Formula  Space group  Case  Theory  Work function [eV]
Cu3MnP2  R-3m, No. 166  (10-14) surface plane  ML-r²SCAN  4.8
Ga3Ag5Mg2  C2/c, No. 15  (100) surface plane  ML-r²SCAN  4.2
Sc4Pd3Ir  P4/mmm  (112) surface  ML-r²SCAN  3.7
Nd5Ni4P4  I4/m  (001) surface  ML-r²SCAN  2.8